Surrogate-model predictions

At the ML-predicted r2SCAN+rVV10 level, Fm-3m Rh(110) on C2/c Cu6Sn5(001) shows a work of separation (WoS) of 3.8 J/m².
According to ML-predicted r2SCAN+rVV10, Pm-3m TiRe(100) on Pm-3m RuAl(110) has a work of separation (WoS) of 4.94 J/m².
According to ML-predicted r2SCAN+rVV10, cubic cobalt(II) oxide (100) deposited on orthorhombic Na₃AgO₂(110) has a work of separation (WoS) of 1.13 J/m².
According to ML-predicted r2SCAN+rVV10, tetragonal molybdenum disilicide (001) deposited on rhombohedral bismuth telluride (0001) (remark: this method failed a lab check: work of separation) has a work of separation (WoS) of 0.65 J/m².
According to ML-predicted r2SCAN+rVV10, tetragonal SmSF(001) deposited on hexagonal molybdenum diselenide (0001) has a work of separation (WoS) of 0.29 J/m².
According to ML-predicted r2SCAN+rVV10, Pm-3m TaIr3(110) on R-3c LaAlO3(11-20) (remark: this method failed a lab check: work of separation) has a work of separation (WoS) of 2.3 J/m².
According to ML-predicted r2SCAN+rVV10, monoclinic molybdenum dioxide (010) deposited on rhombohedral Ti₅Al₂C₃(0001) has a work of separation (WoS) of 4.05 J/m².
At the ML-predicted r2SCAN+rVV10 level, Fm-3m GeTe(110) on F-43m GaN(110) shows a work of separation (WoS) of 0.75 J/m².
At the ML-predicted r2SCAN+rVV10 level, orthorhombic Y₄C₅(010) deposited on cubic lead selenide (111) (remark: this method failed a lab check: work of separation) shows a work of separation (WoS) of 1.33 J/m².
According to ML-predicted r2SCAN+rVV10, Pm-3m ThRh3(100) on I-42d CuGaTe2(110) (remark: this method failed a lab check: work of separation) has a work of separation (WoS) of 2.84 J/m².
According to ML-predicted r2SCAN+rVV10, β′-TaRu(101) deposited on antifluorite dirhodium phosphide (100) has a work of separation (WoS) of 5.25 J/m².
According to ML-predicted r2SCAN+rVV10, magnesium(0001)/sodium chloride (001) (rock salt type) (remark: this method failed a lab check: a work of adhesion's change between two substrates) has an interfacial cleavage energy of 0.2 J/m².
According to ML-predicted r2SCAN+rVV10, CsCl-type LiTl(110) deposited on tetragonal strontium hydride chloride (001) (remark: this method failed a lab check: work of separation) has a work of separation (WoS) of 0.28 J/m².
At the ML-predicted r2SCAN+rVV10 level, monoclinic Pt₃Si(111̄) deposited on tetragonal lanthanum oxyfluoride (001) (remark: this method failed a lab check: work of separation) shows a work of separation (WoS) of 0.88 J/m².
According to ML-predicted r2SCAN+rVV10, orthorhombic Ag₃Sn(100) deposited on marcasite-type copper diselenide (010) has a work of separation (WoS) of 0.86 J/m².
At the ML-predicted r2SCAN+rVV10 level, tetragonal barium trisulfide (101) deposited on rhombohedral strontium nitride iodide (0001) shows a work of separation (WoS) of 0.31 J/m².
At the ML-predicted r2SCAN+rVV10 level, rhombohedral Zr₃O(101̄1) deposited on C15 ZrW₂(100) shows a work of separation (WoS) of 4.49 J/m².
At the ML-predicted r2SCAN+rVV10 level, cubic LaPd₃(110) deposited on orthorhombic OsAs₂(101) (remark: this method failed a lab check: work of separation) shows a work of separation (WoS) of 2.6 J/m².
At the ML-predicted r2SCAN+rVV10 level, cubic vanadium nitride (100) deposited on trigonal CaZn₂P₂(0001) (remark: this method failed a lab check: work of separation) shows a work of separation (WoS) of 0.93 J/m².
At the ML-predicted r2SCAN+rVV10 level, fcc silver(100) deposited on tetragonal RbAgO(110) (remark: this method failed a lab check: work of separation) shows a work of separation (WoS) of 0.58 J/m².
According to ML-predicted r2SCAN+rVV10, monoclinic Ta₆S(001) deposited on tetragonal pentamolybdenum trisilicide (101) has a work of separation (WoS) of 4.86 J/m².
According to ML-predicted r2SCAN+rVV10, hexagonal zinc(101̄0) deposited on hexagonal beryllium oxide (101̄0) (remark: this method failed a lab check: work of separation) has a work of separation (WoS) of 0.57 J/m².
At the ML-predicted r2SCAN+rVV10 level, CuAu(101)/thorium dioxide (110) (fluorite type) (remark: this method failed a lab check: a work of adhesion's change between two substrates) shows an interfacial cleavage energy of 0.98 J/m².
According to ML-predicted r2SCAN+rVV10, fcc gold(100) deposited on rhombohedral thallium bismuth sulfide (0001) (remark: this method failed a lab check: work of separation) has a work of separation (WoS) of 0.72 J/m².